# Surrogate-model predictions for materials that may not exist

We ran ML-r2SCAN on orthorhombic Au2 Sn1 Y2 (Fmm2, No. 42) and found that its cohesive energy with spin-orbit coupling is 4.6 eV/atom.

When cubic Au1 K3 Se2 (I2₁3, No. 199) is calculated with ML-r2SCAN+rVV10, the cohesive energy with spin-orbit coupling is 3.0 eV/atom.

We ran ML-r2SCAN on hexagonal Ga2 Ni4 Sc1 Zr1 (P6̄m2, No. 187) and found that its cohesive energy with spin-orbit coupling is 4.8 eV/atom.

When hexagonal Hf2 La1 Mn5 Ni2 Sb4 (P6̄m2, No. 187) is calculated with ML-r2SCAN, the cohesive energy with spin-orbit coupling is 4.1 eV/atom.

We ran ML-r2SCAN on hexagonal Ir1 P1 Ta3 (P6̄2m, No. 189) and found that its cohesive energy with spin-orbit coupling is 7.2 eV/atom.

When SrCo2In9 (P6/mmm) is calculated with ML-r2SCAN, the cohesive energy with spin-orbit coupling is 2.8 eV/atom.

We ran ML-r2SCAN+rVV10 on monoclinic C₆H₄BrN₃ (P2₁/c, No. 14) and found that its cohesive energy with spin-orbit coupling is 5.0 eV/atom.

We ran ML-r2SCAN on tetragonal Mg5 Sb3 Sn3 Y1 (I4̄m2, No. 119) and found that its cohesive energy with spin-orbit coupling is 2.8 eV/atom.

When Zr2Pt2Ge (Fdd2) is calculated with ML-r2SCAN, the cohesive energy with spin-orbit coupling is 6.1 eV/atom.

When orthorhombic Au1 Ge1 Ir1 S3 (Cmcm, No. 63) is calculated with ML-r2SCAN, the cohesive energy with spin-orbit coupling is 4.0 eV/atom.

When tetragonal Au5 Pt1 Ru4 (P4/mmm, No. 123) is calculated with ML-r2SCAN, the cohesive energy with spin-orbit coupling is 4.6 eV/atom.

We ran ML-r2SCAN+rVV10 on monoclinic Ge1 Pb1 S4 Tl2 (P2₁/c, No. 14) and found that its cohesive energy with spin-orbit coupling is 3.2 eV/atom.

We ran ML-r2SCAN on AuIrCuGa (F-43m) and found that its cohesive energy with spin-orbit coupling is 4.3 eV/atom.

We ran ML-r2SCAN+rVV10 on Ca2InCl5 (Cmcm) and found that its cohesive energy with spin-orbit coupling is 3.9 eV/atom.

When NaTl(TeO4)2 (C2/m) is calculated with ML-r2SCAN, the cohesive energy with spin-orbit coupling is 3.4 eV/atom.

When orthorhombic La1 N1 Pt1 Ru2 (Cmcm, No. 63) is calculated with ML-r2SCAN, the cohesive energy with spin-orbit coupling is 5.8 eV/atom.